Estimated by a model fitted to DFT

We ran surrogate HSE06 on a lithium-for-boron substitution neighboring interstitial vanadium in h-BN (space group P6₃/mmc) and found that its pair binding energy for neutral defects (positive = bound) is 6.64 eV.